1L-GeSe/titanium (0001) / ML-r2SCAN+rVV10 / unrelaxed work of separation W_sep 5.0 J/m2
RbMnO₄ (Pnma, #62) / ML-HSE / electronic dielectric constant 2.7
junction between lead titanate and K₀.₅Na₀.₅TaO₃ on Ba₀.₅Ca₀.₅Zr₀.₇₅Ti₀.₂₅O₃(001) / an ML model of a dielectric-dependent hybrid with spin–orbit coupling (remark: this method failed a lab check) / valence-band offset (first layer minus the second layer) 1.1 eV
scandium oxysulfide (0001) (P6₃/mmc) on a barium bromide (001) (Pnma) substrate / ML-r2SCAN+rVV10 with HSE06 band edges / valence-band offset (film minus the substrate) 0.9 eV
Ba2MnP2 (Ibam), (100) surface / an ML model of the study of adsorption in HSE06 (starting from r2SCAN's structures) / E_ads of CO (HSE06) -0.6 eV
thorium dioxide (111) (Fm3̄m) on a strontium hydride chloride (001) (P4/nmm) substrate / ML-r2SCAN+rVV10 with HSE06 band edges / valence-band offset (film minus the substrate) -0.4 eV
BiGaTe₃ (P2₁2₁2, #18) / ML-r²SCAN / estimated VBM–CBM gap 0.9 eV
Y₅AlGe₂ (I4/mcm, #140) / ML-r²SCAN / orientation-averaged linear expansion coefficient α(300 K) 11 ppm/K
PtAg₈ (I4/mmm, #139) / ML-r²SCAN / plasma energy 6.8 eV
(101)-oriented GaAl₇Te₁₂ surface (Pm, #6), from the bulk band edges / ML-r2SCAN+rVV10 / ionization energy 5.4 eV
GaP0.5625Sb0.4375/Ge on Al0.8125Ga0.1875P(001) / ML-HSE06 with spin–orbit coupling (remark: this method failed a lab check) / conduction-band offset (second layer minus the first layer) 0.0 eV
Ag₂InAlTeS₃ (P1, #1) / ML-r²SCAN / estimated VBM–CBM gap 1.4 eV
In0.6875Al0.3125As0.875P0.125/Al0.6875In0.3125As on GaAs(001) / ML-HSE06 with spin–orbit coupling (remark: this method failed a lab check) / valence-band offset (first layer minus the second layer) 0.2 eV
In0.0625Ga0.9375As0.6875Sb0.3125/MgS0.3125Se0.6875 on InP(110) / ML-HSE06 with spin–orbit coupling (remark: this method failed a lab check) / valence-band offset (first layer minus the second layer) 2.3 eV
CrGe₄₇Sn₁₆ (Cm, #8) / ML-r²SCAN / modulus of rigidity (G) 38 GPa
Rb₂Ag₂PuS₄ (C2/m, #12) / ML-r2SCAN+rVV10 / electron effective mass 9 m₀
amorphous Sc₀.₅₇Hf₀.₄₃O₁.₇₁ / ML-r2SCAN with HSE06's shift (remark: a learned potential made the glass; this method failed a lab check) / estimated optical band gap (Tauc) 5.4 eV
junction between In₀.₆₈₇₅Al₀.₃₁₂₅As₀.₆₈₇₅Sb₀.₃₁₂₅ and In₀.₁₂₅Ga₀.₈₇₅As₀.₁₂₅Sb₀.₈₇₅ on GaSb(001) / ML-HSE06 with spin–orbit coupling (remark: this method failed a lab check) / conduction-band offset (second layer minus the first layer) 0.2 eV
Pd7Co (Fm-3m) / ML-GGA-PBEsol / formation energy 0.0 eV/atom
SrSc₄Co₉P₈ (P4/mmm, #123) / ML-r²SCAN / formation energy -1.0 eV/atom
1L-SnS₂/arsenic (011̄2) / ML-r2SCAN+rVV10 / unrelaxed work of separation W_sep 0.3 J/m2
(001)-oriented CuAu₁₄Sb surface (Amm2, #38) / ML-r²SCAN / surface energy 0.7 J/m2
NiH₂I₂ (C2/m, #12) / ML-r2SCAN+U+rVV10 / effective mass (holes) 1.2 m₀
LiCuO (I4/mmm, #139), point defect V_{O}, optimal growth conditions for forming the defect / ML-r2SCAN with HSE06 band edges (remark: further charges may be stable) / formation energy ΔE_f with the Fermi level at the center of the bandgap 2.5 eV
amorphous Ta₀.₆Hf₀.₂₅Ge₀.₀₉Zn₀.₀₆O₂.₂₄ / ML-r²SCAN (remark: a learned potential made the glass) / dielectric constant κ (static) 17
Rb6Np3Cr6MoS21 (C2/m), Rb vacancy, in the growth that favours it most / ML-r2SCAN with HSE06 band edges (remark: further charges may be stable) / formation energy ΔE_f with the Fermi level at the center of the bandgap 0.4 eV
amorphous Si₀.₉₃Ge₀.₀₇Ox / ML-r²SCAN (remark: a learned potential made the glass) / dielectric constant κ (static) 3.9
FrZn₄P₃ (P4/mmm, #123), point defect Mg_{Zn}, optimal growth conditions for forming the defect / ML-r2SCAN+rVV10 with HSE06 band edges (remark: further charges may be stable) / formation energy ΔE_f with the Fermi level at the center of the bandgap 0.1 eV
Ca2Fe2O7 (Imma) / ML-r2SCAN+U / plasma energy 1.4 eV
(201)-oriented Co₂NbN₂ surface (C2/m, #12) / ML-r²SCAN / work function Φ 4.2 eV
MnCr₂Se₂Te₂ (F4̄3m, #216), at a temperature of 300 K / ML-r²SCAN / monoisotopic lattice thermal conductivity 7 W/(m K)
SrVO₄ (I4₁/a, #88) / ML-r2SCAN, quasi-harmonic to first order / average linear CTE at 300 K (r2SCAN) 9 ppm/K